Surrogate-model predictions

Q: What does surrogate r2SCAN+rVV10 give for cubic RbI(110) covered by L12 ThRh₃(100) (remark: this method failed a lab check: work of separation)?
A: The work of separation is 0.9 J/m².

Q: What does surrogate r2SCAN+rVV10 give for cubic RbF(100) covered by cubic TaN(100) (remark: this method failed a lab check: work of separation)?
A: The work of separation is 0.5 J/m².

Q: What does surrogate r2SCAN+rVV10 give for P63/mmc Zr(10-11) on P63/mmc Al5C3N(0001) (remark: this method failed a lab check: work of separation)?
A: The work of separation is 2.7 J/m².

Task: estimate the surrogate r2SCAN+rVV10 result for fcc Cu(100) covered by CsCl-type TbZn(100).
Answer: work of separation 3.3 J/m²